Machine-learning estimates for known or invented materials:

ML-r²SCAN+rVV10 predicts that monoclinic Lu(OH)2Cl (space group P2_1/m) has a predicted band gap of 5.24 eV. ML-r²SCAN+rVV10 predicts that orthorhombic Li3Ba2SrBi3 (space group Cmce) has a predicted band gap of 0.81 eV.